Output of a DFT surrogate for possibly hypothetical materials (not calculations)

compound  symmetry  method  mean electron mass [electron masses]
TcLi₂I₆  R3̄  ML-r2SCAN+rVV10  3
Zn₂Ge₃O₈  C2/m  ML-HSE06 with spin-orbit coupling where it matters, over all directions  0.3
Na2Y5Ni5Ag3H12F18  P-31c  ML-r2SCAN+U+rVV10  2.8
Re₃Zn₅Rb₂Fr₄O₁₄  C2/m  ML-r2SCAN  5